These calculated values have been blurred a little, so none is exact

[approximate DFT-HSE06] HfO2 (space group #29), substitutional lanthanum on the hafnium site paired with substitutional tantalum on the hafnium site (La_Hf–Ta_Hf): transition level above valence band (0/-1) = 4.75 eV